Machine-learning estimates (not simulated directly).

crystal  symmetry  functional  estimated band-gap energy (incl. SOC) [eV]
La2O3  P-3m1  ML-HSE06 hybrid DFT  5.2